ML estimates for possibly hypothetical materials (not simulated directly)

compound, space group, case, theory, remark, result
Cr8O21, "P-1, No. 2", temperature: 300, ML-DFT (r2SCAN), -, mean lattice thermal conductivity with one isotope of each element at 300 K by the Boltzmann equation in r2SCAN 1.58 W/(m K)
Ni3Fe3Mn9P2O24, "P-4m2, No. 115", -, "ML-r²SCAN, with HSE06's ε∞", -, static dielectric constant 12.4
P63/mmc Zr(0001) on R-3m PtTe(0001), -, -, ML-r²SCAN+rVV10, this method failed a lab check, work of separation 2.38 J/m²
AgGeInSe3, "Cc, No. 9", (010)-oriented surface, ML-DFT (r2SCAN), -, ionization potential 5.55 eV
PaCa2P3, "C2/m, No. 12", Pa(i), ML-r²SCAN+rVV10 with HSE06 band edges, further charges may be stable, transition level above valence band (+1/0) 1.19 eV
Bi2Ag2SeS3, "Imm2, No. 44", -, ML-DFT (r2SCAN), -, estimated band gap 0.36 eV
Er3Si5–H-terminated diamond(100) interface, -, -, ML-DFT (r2SCAN), -, interface energy 1.50 J/m²
YAu–4H-SiC(000-1) interface, -, -, ML-DFT (r2SCAN), -, interface energy 1.45 J/m²
Cu10Ga3ZrCa, "Pmm2, No. 25", -, ML-DFT (r2SCAN), -, formation energy -0.18 eV/atom
ordered MgTe0.5Se0.5, "R3m, No. 160", Ir(Se), "an ML model of the study of a defect (r²SCAN+rVV10, against HSE06's band edges, with one trapped carrier's self-interaction removed)", further charges may be stable, "defect's formation energy in mid-gap, under the growth that favours it 2.43 eV"
Be4MnSiGe5Se9, "P-1, No. 2", -, ML-r²SCAN+rVV10, without LO-TO splitting, highest zone-center phonon 557 cm-1
La3AsRhCO6, "P4/m, No. 83", -, ML-hybrid DFT (HSE06), -, estimated band gap 0.08 eV
"silicon hafnium aluminum yttrium oxide glass (Hf/(Si+Hf+Al+Y) = 0.29, Al/(Si+Hf+Al+Y) = 0.21, Y/(Si+Hf+Al+Y) = 0.2)", -, -, ML-r²SCAN+rVV10, a learned potential made the glass, density 5.26 g/cm³
KCdCO3F, "P-6c2, No. 188", -, ML-DFT (r2SCAN), -, electronic permittivity 2.50
ZnP2N4, "Fd-3m, No. 227", -, ML-DFT (r2SCAN), -, electronic permittivity by r2SCAN 5.13
Al3AgPt4Y2, "P-4m2, No. 115", -, ML-DFT (r2SCAN), -, plasma frequency 4.33 eV
W4Ca7O19, "C2/m, No. 12", (31-1)-oriented surface, ML-r²SCAN+rVV10, -, surface energy 1.09 J/m2
Cd2YNaS4, "F-43m, No. 216", (311)-oriented surface, an ML model of the study of adsorption in HSE06+D4 (starting from r²SCAN+rVV10's structures), -, adsorption energy of CO by HSE06+D4 -0.58 eV
Au2ZrSn, P63/mmc, (11-21) surface, ML-DFT (PBEsol), -, surface energy 1.18 J/m2
AlICl6, "P2_1, No. 4", O(Cl), ML-hybrid DFT (HSE06), further charges may be stable, transition level above valence band (0/-1) 1.67 eV
Sr3P4(010) (Fdd2)/tricalcium tungstate (010) (P2_1/c), -, -, ML-r²SCAN+rVV10, this method failed a lab check, work of separation 1.03 J/m²
YInSb3Bi, "P-6, No. 174", (11-20)-oriented surface, ML-DFT (LDA), -, surface energy 0.60 J/m2
AcKONH, "R3m, No. 160", -, ML-r²SCAN+D4, -, shear modulus 22.4 GPa
"molybdenum dioxide (100) (P4_2/mnm)/magnesium aluminate (111) (Fd-3m), lattice match 3", -, -, ML-r²SCAN+rVV10 with HSE06 band edges, this method failed a lab check, electron barrier 4.92 eV
Zr2IrAl8, P4/mmm, (110) surface, ML-DFT (r2SCAN), -, surface energy 1.62 J/m2
BaSb2O6, C2/m, -, ML-r²SCANh, -, electronic permittivity 3.17
In6ZrMn, "P4/mmm, No. 123", -, ML-DFT (r2SCAN), -, shear modulus 31.9 GPa
VMnF6, "P-1, No. 2", -, ML-r²SCAN+U, -, hole mass 5.5 m_e
Be2HfScSr, "I-4m2, No. 119", -, ML-DFT (r2SCAN), -, plasma frequency 2.83 eV
Mo4YN5, "Pmma, No. 51", (100)-oriented surface, ML-r²SCAN+rVV10, -, work function 3.21 eV
ReH7C2O5, "P-1, No. 2", -, ML-r²SCAN+rVV10, -, hole mass 18.7 m_e
iodine in rhodium at 850 K, -, -, ML-DFT (r2SCAN), -, free energy of segregation to grain boundaries -1.28 eV